Estimates for ideal, clean interfaces

| crystal | method | remark | result |
|---|---|---|---|
| Sr(111)/YSi(010) stack | ML-estimated r²SCAN+rVV10 | this method has passed no lab check, and failed one on pairs that react | work of separation (WoS) 1.15 J/m^2 |
| Pm-3m ScPt3(100) on R-3m KTbS2(10-14) | ML-estimated r²SCAN+rVV10 | this method failed a lab check: work of separation | work of interfacial separation 1.57 J/m^2 |
| Pnma Ir3Si4(100) on I41/amd TiO2(112) | ML-estimated r²SCAN+rVV10 | this method failed a lab check: work of separation | work of interfacial separation 1.37 J/m^2 |
| Ti$_4$O$_5$(101)/NaTmS$_2$(0001) interface | ML-estimated r²SCAN+rVV10 | this method failed a lab check: work of separation | work of interfacial separation 1.63 J/m^2 |
| Fm-3m InTe(100) on P-6m2 MoP(10-11) | ML-estimated r²SCAN+rVV10 | - | work of interfacial separation 1.65 J/m^2 |
| KZnF$_3$(100)/Sb$_2$Se$_3$(100) interface | ML-estimated r²SCAN+rVV10 | - | work of interfacial separation 0.34 J/m^2 |
| MgPd(100)/SiC$_2$N$_4$(111) interface | ML-estimated r²SCAN+rVV10 | this method failed a lab check: work of separation | work of interfacial separation 1.34 J/m^2 |
| Al(111)/Au(100) interface | ML-estimated r²SCAN+rVV10 | - | work of interfacial separation 2.83 J/m^2 |
| Co$_2$FeAl(110)/BiInO$_3$(100) interface | ML-estimated r²SCAN+rVV10 | this method failed a lab check: work of separation | work of interfacial separation 1.98 J/m^2 |
| I4/mmm NbGa3(001) on Fd-3m YNi2(100) | ML-estimated r²SCAN+rVV10 | - | work of interfacial separation 2.98 J/m^2 |
| AlB2-type YSi$_2$(11$\bar{2}$0)/VIr$_3$(110) interface | ML-estimated r²SCAN+rVV10 | - | work of interfacial separation 4.03 J/m^2 |
| V$_3$B$_2$(110)/Nb(110) interface | ML-estimated r²SCAN+rVV10 | - | work of interfacial separation 5.76 J/m^2 |
| Ge$_2$Sb$_2$Te$_5$(0001)/XeF$_3$(10$\bar{1}$) interface | ML-estimated r²SCAN+rVV10 | - | work of interfacial separation 1.05 J/m^2 |
| Pnma BaBr2(001) on R-3m NaScO2(0001) | ML-estimated r²SCAN+rVV10 | - | work of interfacial separation 0.69 J/m^2 |
| Pm-3m Mg3NF3(100) on Pnma YF3(010) | ML-estimated r²SCAN+rVV10 | - | work of interfacial separation 0.63 J/m^2 |
| LaZn(110)/Si$_3$Ge(110) [diamond structure (100)] interface | ML-estimated r²SCAN+rVV10 | this method failed a lab check: work of separation | work of interfacial separation 2.58 J/m^2 |
| BaZnOS(010)/Gd$_3$BiO$_3$(100) interface | ML-estimated r²SCAN+rVV10 | - | work of interfacial separation 1.07 J/m^2 |
| SmRh(110)/Cs(100) interface | ML-estimated r²SCAN+rVV10 | - | work of interfacial separation 0.68 J/m^2 |
| P63/mmc AuSn(10-10) on Pm-3m LaZn(100) | ML-estimated r²SCAN+rVV10 | - | work of interfacial separation 2.39 J/m^2 |
| Y$_2$C(0001)/LaRu$_2$(111) interface | ML-estimated r²SCAN+rVV10 | - | work of interfacial separation 1.73 J/m^2 |
| Pnma Pt3Ge2(100) on Fm-3m KI(110) | ML-estimated r²SCAN+rVV10 | this method failed a lab check: work of separation | work of interfacial separation 0.7 J/m^2 |
| LaGa$_2$(10$\bar{1}$1)/Cu(110) interface | ML-estimated r²SCAN+rVV10 | - | work of interfacial separation 2.39 J/m^2 |
| Ca(111) on Ga2O3(11−20) (corundum structure) | ML-estimated r²SCAN+rVV10 | this method failed a lab check: a work of adhesion's change between two substrates | work of separation (WoS) 3 J/m^2 |
| Fd-3m Si(110) on I-42d AgGaS2(110) | ML-estimated r²SCAN+rVV10 | - | work of interfacial separation 1.58 J/m^2 |